Estimates for ideal, clean interfaces

{"compound": "AlInN2 (010) (Pmc21) [wurtzite (10-10)] with a MoS2 (0001) (R3m) overlayer", "method": "ML-r2SCAN+rVV10", "work of separation [J/m²]": 0.7}
{"compound": "WSi2 (110) (I4/mmm) with a Ni2B (101) (I4/mcm) overlayer", "method": "ML-r2SCAN+rVV10", "work of separation [J/m²]": 4.2}
{"compound": "ScPtSb (110) (F-43m) with a Th3Sb4 (110) (I-43d) overlayer", "method": "ML-r2SCAN+rVV10", "work of separation [J/m²]": 1.8}
{"compound": "Os (0001) (P63/mmc) with a HfC (100) (Fm-3m) overlayer", "method": "ML-r2SCAN+rVV10", "work of separation [J/m²]": 3.6}
{"compound": "Ir (001) on LaGaO3 (100)", "method": "ML-r2SCAN+rVV10", "remark": "this method failed a lab check: a work of adhesion's change between two substrates", "work of separation [J/m²]": 2}
{"compound": "Co (0001) on Re-ended ReB2 (0001)", "method": "ML-r2SCAN+rVV10", "remark": "this method has passed no lab check, and failed one on pairs that react", "work of separation [J/m²]": 5.2}
{"compound": "YRh2 (110) (Fd-3m) with a FeRh (110) (Pm-3m) overlayer", "method": "ML-r2SCAN+rVV10", "work of separation [J/m²]": 3.8}
{"compound": "CsPbBr3 (010) (Pnma) with a PtP2 (100) (Pa-3) overlayer", "method": "ML-r2SCAN+rVV10", "work of separation [J/m²]": 0.6}
{"compound": "I4/mcm CuAl2(101) on I4/mmm Y2BiO2(103)", "method": "ML-r2SCAN+rVV10", "work of separation [J/m²]": 1.4}
{"compound": "NiPS3 (001) (C2/m) with a CaPdF6 (01-12) (R-3) overlayer", "method": "ML-r2SCAN+rVV10", "work of separation [J/m²]": 0.3}
{"compound": "AlTi4N3 (0001) (P63/mmc) with an YRh2 (111) (Fd-3m) overlayer", "method": "ML-r2SCAN+rVV10", "work of separation [J/m²]": 3.8}
{"compound": "P42/mnm MnO2(100) on I-42m Cu2HgSiTe4(001)", "method": "ML-r2SCAN+rVV10", "work of separation [J/m²]": 0.7}